Compound  Space group  Functional  Remark  Maximum zone-center phonon frequency (no LO-TO splitting) [1/cm]
InGaSe3  Cmc21  ML-r2SCAN+rVV10  without LO-TO splitting  270
Rb2VPO6  Pc  ML-r2SCANh  without LO-TO splitting  1143
orthorhombic Al2BaSiN4  Pmn2_1  ML-r²SCAN  without LO-TO splitting  918
Sr2PtUO6  P21/c  ML-r²SCAN  without LO-TO splitting  730
monoclinic VY3HCl2O8  Cm  ML-r2SCAN+U  without LO-TO splitting  3143
orthorhombic Ac2PH2I  Pmn2_1  ML-r²SCAN  without LO-TO splitting  958
tetragonal MgP2  P4_12_12  ML-r²SCAN  without LO-TO splitting  471
cubic NbSnBaKO6  F-43m  ML-r²SCAN  without LO-TO splitting  818